Surrogate-model predictions

Q: What does ML-estimated HSE06 give for P occupying one Si site next to an extra Cl atom between lattice sites in 4H-SiC (P63mc) (remark: shallow levels aren't counted)?
A: The position of the +2/0 level above the VBM is 1.9 eV.

Task: estimate the estimated HSE06 result for the Te_As-C_i complex in zinc-blende GaAs (remark: shallow levels aren't counted).
Answer: transition level above valence band (+1/0) 0.73 eV

Q: What does ML-estimated HSE06 give for O on the Si sublattice immediately neighbouring a single Hf atom replacing Si in α-quartz SiO2 (remark: shallow levels aren't counted)?
A: The E(-1/-2) − E_VBM is 5.19 eV.

Q: What does ML-predicted HSE06 give for a N atom occupying an O site paired with an extra, interstitial Co atom in α-Al2O3 (R-3c) (remark: shallow levels aren't counted)?
A: The transition level for 0/-1 relative to the VBM is 7.3 eV.

Task: estimate the estimated HSE06 result for a single Cu interstitial immediately neighbouring Hf occupying one Ga site in β-Ga2O3 (remark: shallow levels aren't counted).
Answer: +2/0 charge-state transition energy above the VBM 3.59 eV

Q: What does ML-predicted HSE06 give for As at a site normally held by Hf next to Zr occupying one Hf site in HfO2 (Pca21) (remark: shallow levels aren't counted)?
A: The location of ε(-1/-3) above the valence band edge is 4.84 eV.

Task: estimate the ML-estimated HSE06 result for Fe on Ga's site next to Mo on Ga's site in wurtzite GaN (remark: shallow levels aren't counted).
Answer: (+2/+1) level measured from the valence band maximum 1.57 eV

Task: estimate the surrogate HSE06 result for a nearest-neighbor pair of a Mn_i interstitial and Y in place of one Al atom in wurtzite AlN (P63mc) (remark: shallow levels aren't counted).
Answer: transition level for +2/+1 relative to the VBM 2.05 eV